Values estimated by a neural network.

Compound & Space group & Method & Predicted band gap [eV] \\
\hline
V₂O₅ & Pm-3m & ML-HSE06 & 2.12 \\
InAuMg₂Se₄ & I-42m & ML-HSE06 & 1.57 \\
Sr2PdSnO6 & P21/c & ML-HSE06 & 2.11 \\
Nb₃Ba₇N & Cmcm & ML-HSE06 & 0.00 \\